Within ML-r2SCAN+rVV10 with HSE06 band edges, the Fm-3m LiCl(100)/P-4m2 AlGaAs2(001) [zincblende (100)] interface is found to have a VBO (film relative to the substrate) of -3.59 eV.